ML-r2SCAN+rVV10 with HSE06 band edges predicts that N on Te's site in Ba4In2Te2Se5 (P4/mbm) (in the growth that favours it most) (remark: further charges may be stable) has a defect formation enthalpy with the Fermi energy at midgap of 3.51 eV. an ML model of the study of a defect (r2SCAN+rVV10, against HSE06's band edges) predicts that Ga in an interstitial position (Ga_i) in CaSnTe2 (P4/mmm, No. 123) (remark: further charges may be stable) has a defect formation energy at mid-gap under the most favorable growth conditions of 1.54 eV. an ML model of the study of a defect (r2SCAN, against HSE06's band edges) gives Al substituting for Ti (Al_Ti) in SrPb2NdGaTi3O12 (P1, No. 1) (remark: further charges may be stable) a defect formation energy at mid-gap under the most favorable growth conditions of -0.04 eV. ML-r2SCAN with HSE06 band edges gives C on O's site in ZnMo2O7 (P21) (in the growth that favours it most) (remark: further charges may be stable) a defect formation enthalpy with the Fermi energy at midgap of 5.06 eV. ML-r2SCAN with HSE06 band edges gives a Ga-on-In antisite (Ga_In) in Ca2InGaO5 (Imma, No. 74) (under the most favorable growth conditions for the defect) (remark: further charges may be stable) a defect formation enthalpy with the Fermi energy at midgap of 0.35 eV. ML-r2SCAN with HSE06 band edges predicts that Mg on Ag's site in SrAgScSe3 (P21/m) (in the growth that favours it most) (remark: further charges may be stable) has a defect formation enthalpy with the Fermi energy at midgap of 1.16 eV. ML-r2SCAN with HSE06 band edges predicts that a La interstitial (La_i) in LaY7S12 (C2/c, No. 15) (under the most favorable growth conditions for the defect) (remark: further charges may be stable) has a defect formation enthalpy with the Fermi energy at midgap of -0.77 eV. ML-r2SCAN with HSE06 band edges predicts that Cl substituting for S (Cl_S) in Y2ZnS4 (Pnma, No. 62) (under the most favorable growth conditions for the defect) (remark: further charges may be stable) has a defect formation enthalpy with the Fermi energy at midgap of -0.08 eV. ML-r2SCAN with HSE06 band edges predicts that a Rb interstitial (Rb_i) in RbBeP (P4/nmm, No. 129) (under the most favorable growth conditions for the defect) (remark: further charges may be stable) has a defect formation enthalpy with the Fermi energy at midgap of 3.15 eV. ML-r2SCAN with HSE06 band edges predicts that Sb substituting for Cd (Sb_Cd) in CuCdGaS3 (Cm, No. 8) (under the most favorable growth conditions for the defect) (remark: further charges may be stable) has a defect formation enthalpy with the Fermi energy at midgap of 1.04 eV. ML-r2SCAN+rVV10 with HSE06 band edges gives Sb substituting for Te (Sb_Te) in Mg4Te3S (Pmn21, No. 31) (under the most favorable growth conditions for the defect) (remark: further charges may be stable) a defect formation enthalpy with the Fermi energy at midgap of 0.97 eV. ML-r2SCAN with HSE06 band edges gives a Pd interstitial (Pd_i) in Ba3PdSb2 (Pnma, No. 62) (under the most favorable growth conditions for the defect) (remark: further charges may be stable) a defect formation enthalpy with the Fermi energy at midgap of 0.80 eV. ML-r2SCAN+rVV10 with HSE06 band edges predicts that a missing Se atom (v_Se) in Mg3Zn3Sb2Te2Se7 (Cc, No. 9) (under the most favorable growth conditions for the defect) (remark: further charges may be stable) has a defect formation enthalpy with the Fermi energy at midgap of 2.12 eV. ML-r2SCAN with HSE06 band edges predicts that vanadium substituting for Ti in Ti3GeO8 (C222, No. 21) (under the most favorable growth conditions for the defect) (remark: further charges may be stable) has a defect formation enthalpy with the Fermi energy at midgap of -0.26 eV. ML-r2SCAN+rVV10 with HSE06 band edges predicts that a Cu-on-K antisite (Cu_K) in K2CuTaS4 (Fddd, No. 70) (under the most favorable growth conditions for the defect) (remark: further charges may be stable) has a defect formation enthalpy with the Fermi energy at midgap of 1.20 eV. ML-r2SCAN with HSE06 band edges predicts that Cl substituting for O (Cl_O) in Zn2OSe (I-42d, No. 122) (under the most favorable growth conditions for the defect) (remark: further charges may be stable) has a defect formation enthalpy with the Fermi energy at midgap of 0.06 eV. ML-r2SCAN with HSE06 band edges gives Si substituting for Na (Si_Na) in C8H12NNaO10 (P-1, No. 2) (under the most favorable growth conditions for the defect) (remark: further charges may be stable) a defect formation enthalpy with the Fermi energy at midgap of 3.68 eV. an ML model of the study of a defect (r2SCAN+rVV10, against HSE06's band edges) gives H in an interstitial position (H_i) in CuIn2PSe2 (I-4m2, No. 119) (remark: further charges may be stable) a defect formation energy at mid-gap under the most favorable growth conditions of 1.36 eV. an ML model of the study of a defect (r2SCAN+rVV10, against HSE06's band edges, with one trapped carrier's self-interaction removed) gives K in an interstitial position (K_i) in AgMg2GaTe4 (I-42m, No. 121) (remark: further charges may be stable) a defect formation energy at mid-gap under the most favorable growth conditions of 1.92 eV. an ML model of the study of a defect (r2SCAN+rVV10, against HSE06's band edges, with one trapped carrier's self-interaction removed) gives Al on Si's site in SiSBr2 (C2/c) (remark: further charges may be stable) a defect formation energy at mid-gap under the most favorable growth conditions of 0.31 eV. ML-r2SCAN+rVV10 with HSE06 band edges predicts that a missing Te atom (v_Te) in Pb7SiTe8 (Fm-3m, No. 225) (under the most favorable growth conditions for the defect) (remark: further charges may be stable) has a defect formation enthalpy with the Fermi energy at midgap of 1.49 eV. ML-r2SCAN with HSE06 band edges gives Al substituting for Zn (Al_Zn) in Zn2SnSiP4 (I-4, No. 82) (under the most favorable growth conditions for the defect) (remark: further charges may be stable) a defect formation enthalpy with the Fermi energy at midgap of 0.17 eV. ML-r2SCAN+rVV10 with HSE06 band edges gives a Tb dopant on an Ag site in AgBaSb (P6₃/mmc, No. 194) (optimal growth conditions for forming the defect) (remark: further charges may be stable) a defect formation enthalpy with the Fermi energy at midgap of 2.27 eV. ML-r2SCAN with HSE06 band edges predicts that Mg substituting for Cu (Mg_Cu) in Cu2InAlS4 (I-42m, No. 121) (under the most favorable growth conditions for the defect) (remark: further charges may be stable) has a defect formation enthalpy with the Fermi energy at midgap of 0.34 eV. ML-r2SCAN+rVV10 with HSE06 band edges predicts that a missing P atom (v_P) in NaSbP2S6 (P21, No. 4) (under the most favorable growth conditions for the defect) (remark: further charges may be stable) has a defect formation enthalpy with the Fermi energy at midgap of 1.43 eV. an ML model of the study of a defect (r2SCAN, against HSE06's band edges, with one trapped carrier's self-interaction removed) predicts that H in an interstitial position (H_i) in Sr23Ca8CuO32 (Pmmm, No. 47) (remark: further charges may be stable) has a defect formation energy at mid-gap under the most favorable growth conditions of 0.31 eV. ML-r2SCAN+rVV10 with HSE06 band edges gives P substituting for S (P_S) in HfS3 (Cmcm, No. 63) (under the most favorable growth conditions for the defect) (remark: further charges may be stable) a defect formation enthalpy with the Fermi energy at midgap of 2.03 eV. ML-r2SCAN with HSE06 band edges gives Bi substituting for As (Bi_As) in MgAs2 (I4122, No. 98) (under the most favorable growth conditions for the defect) (remark: further charges may be stable) a defect formation enthalpy with the Fermi energy at midgap of 0.58 eV. ML-r2SCAN with HSE06 band edges gives H in an interstitial position (H_i) in SrTiN2 (P4/nmm, No. 129) (under the most favorable growth conditions for the defect) (remark: further charges may be stable) a defect formation enthalpy with the Fermi energy at midgap of 0.35 eV. ML-r2SCAN with HSE06 band edges predicts that F on O's site in Y3ScO6 (R-3) (in the growth that favours it most) (remark: further charges may be stable) has a defect formation enthalpy with the Fermi energy at midgap of -1.29 eV. ML-r2SCAN+rVV10 with HSE06 band edges gives Al substituting for Mg (Al_Mg) in BaMg2Bi2 (P-3m1, No. 164) (under the most favorable growth conditions for the defect) (remark: further charges may be stable) a defect formation enthalpy with the Fermi energy at midgap of 0.45 eV.